Surrogate-model predictions

Formula	Method	Remark	Work of separation [J/m²]
tetragonal CdSnAs₂(100) with a cubic Pd₃Sn(100) overlayer	ML-estimated r2SCAN+rVV10	this method failed a lab check: work of separation	2.4
Sr(001) on an YTaO₄(1̄11) substrate	ML-estimated r2SCAN+rVV10	this method failed a lab check: a work of adhesion's change between two substrates	0.9
monoclinic As₂S₃(010) with a hexagonal WC(101̄0) overlayer	ML-estimated r2SCAN+rVV10	this method failed a lab check: work of separation	0.7
cubic Laves phase ZrW₂(110) with a hexagonal TaB₂(101̄1) overlayer	ML-estimated r2SCAN+rVV10	-	4.6
NaCl-type NdTe(100) with a tetragonal Mo₅Ge₃(110) overlayer	ML-estimated r2SCAN+rVV10	-	1.8
P4/mbm Mo3B2(100) on Im-3m Ta(100)	ML-estimated r2SCAN+rVV10	-	5.1
cubic LaTe(100) with a hexagonal Hf₂S(101̄2) overlayer	ML-estimated r2SCAN+rVV10	-	1.6
Fd-3m Bi2Ir2O7(110) on I4/m Ti5Te4(100)	ML-estimated r2SCAN+rVV10	-	2.8
P4/nmm ThOSe(001) on F-43m ScNiBi(100)	ML-estimated r2SCAN+rVV10	-	1
tetragonal Hf₃Ge(110) with an orthorhombic HfSi(110) overlayer	ML-estimated r2SCAN+rVV10	-	4
P63/mmc NiSb(10-10) on R-3 ZnTiO3(10-14)	ML-estimated r2SCAN+rVV10	this method failed a lab check: work of separation	0.5
cubic PbSe(110) with a rhombohedral CsGeI₃(112̄0) overlayer	ML-estimated r2SCAN+rVV10	-	0.3
rock-salt GdSb(100) with a tetragonal TiAl(001) overlayer	ML-estimated r2SCAN+rVV10	-	2.9
cubic NaBr(100) with an orthorhombic NiSi(001) overlayer	ML-estimated r2SCAN+rVV10	this method failed a lab check: work of separation	0.4
fcc Au(100) with an α-Pt₂Si(112) overlayer	ML-estimated r2SCAN+rVV10	-	2.6
cubic KZnF₃(110) with a cubic BaO(100) overlayer	ML-estimated r2SCAN+rVV10	-	0.4